# Predictions of a model fitted to DFT

Q: What does ML-r²SCAN with HSE06 band edges give for the La2Ni3/GaAs(001) metal-semiconductor junction (remark: this method failed a lab check)?
A: The electron Schottky barrier is 0.31 eV.

Q: What does ML-r²SCAN with HSE06 band edges give for the Ga/ZnO(0001) metal-semiconductor junction (remark: this method failed a lab check)?
A: The electron Schottky barrier is -0.12 eV.

Q: What does ML-r²SCAN with HSE06 band edges give for the NbSi2/β-Ga2O3(100) metal-semiconductor junction (remark: this method failed a lab check)?
A: The electron Schottky barrier is 0.41 eV.

Q: What does ML-r²SCAN with HSE06 band edges give for the Cr3Ga/GaN(000-1) metal-semiconductor junction (remark: this method failed a lab check)?
A: The electron Schottky barrier is 0.99 eV.

Task: estimate the ML-r²SCAN with HSE06 band edges result for the Y2Au/Si(111) metal-semiconductor junction, with Pd segregated at the interface (remark: this method failed a lab check).
Answer: electron Schottky barrier 0.30 eV

Q: What does ML-r²SCAN with HSE06 band edges give for IrTe2 on GaAs(110) (remark: this method failed a lab check)?
A: The electron Schottky barrier is 0.80 eV.

Task: estimate the ML-r²SCAN with HSE06 band edges result for the GdB6/H-terminated diamond(111) metal-semiconductor junction (remark: this method failed a lab check; 4f levels left out).
Answer: electron Schottky barrier 4.14 eV

Task: estimate the ML-r²SCAN with HSE06 band edges result for the YRh5/H-terminated diamond(001) metal-semiconductor junction (remark: this method failed a lab check).
Answer: electron Schottky barrier 3.75 eV

Task: estimate the ML-r²SCAN with HSE06 band edges result for the WC/N-terminated diamond(001) metal-semiconductor junction (remark: this method failed a lab check).
Answer: electron Schottky barrier 3.16 eV

Task: estimate the ML-r²SCAN with HSE06 band edges result for the La2Sn5/Si(110) metal-semiconductor junction, with Pt segregated at the interface (remark: this method failed a lab check).
Answer: electron Schottky barrier 0.69 eV

Task: estimate the ML-r²SCAN with HSE06 band edges result for the LaSi2/GaN(10-10) metal-semiconductor junction (remark: this method failed a lab check).
Answer: electron Schottky barrier 0.75 eV

Q: What does ML-r²SCAN with HSE06 band edges give for the ZrPd3/AlGaAs2(110) metal-semiconductor junction (remark: this method failed a lab check)?
A: The electron Schottky barrier is 0.87 eV.

Q: What does ML-r²SCAN with HSE06 band edges give for the VNi2/α-Ga2O3(0001) metal-semiconductor junction (remark: this method failed a lab check)?
A: The electron Schottky barrier is 0.44 eV.

Task: estimate the ML-r²SCAN with HSE06 band edges result for the ReSi/BeTe(001) metal-semiconductor junction (remark: this method failed a lab check).
Answer: electron Schottky barrier 1.98 eV

Task: estimate the ML-r²SCAN with HSE06 band edges result for the Ta2Si/H-terminated diamond(111) metal-semiconductor junction (remark: this method failed a lab check).
Answer: electron Schottky barrier 4.75 eV

Task: estimate the ML-r²SCAN with HSE06 band edges result for the NbPd3/6H-SiC(000-1) metal-semiconductor junction (remark: this method failed a lab check).
Answer: electron Schottky barrier 1.00 eV

Task: estimate the ML-r²SCAN with HSE06 band edges result for the Cu2As/diamond(110) metal-semiconductor junction (remark: this method failed a lab check).
Answer: electron Schottky barrier 4.06 eV

Task: estimate the ML-r²SCAN with HSE06 band edges result for the CaPb3/AlGaSb2(001) metal-semiconductor junction (remark: this method failed a lab check).
Answer: electron Schottky barrier 0.25 eV

Task: estimate the ML-r²SCAN with HSE06 band edges result for the ErH2/Ge(110) metal-semiconductor junction (remark: this method failed a lab check; 4f levels left out).
Answer: electron Schottky barrier 0.49 eV

Q: What does ML-r²SCAN with HSE06 band edges give for the Sc3Si5/diamond(110) metal-semiconductor junction (remark: this method failed a lab check)?
A: The electron Schottky barrier is 4.29 eV.

Q: What does ML-r²SCAN with HSE06 band edges give for the Co/SiGe(110) metal-semiconductor junction (remark: this method failed a lab check)?
A: The electron Schottky barrier is 0.71 eV.

Task: estimate the ML-r²SCAN with HSE06 band edges result for the CoGa3/AlAs(001) metal-semiconductor junction (remark: this method failed a lab check).
Answer: electron Schottky barrier 0.82 eV

Task: estimate the ML-r²SCAN with HSE06 band edges result for AuIn2 on diamond(110) (remark: this method failed a lab check).
Answer: electron Schottky barrier 3.98 eV

Q: What does ML-r²SCAN with HSE06 band edges give for the Ag/6H-SiC(0001) metal-semiconductor junction (remark: this method failed a lab check)?
A: The electron Schottky barrier is 1.28 eV.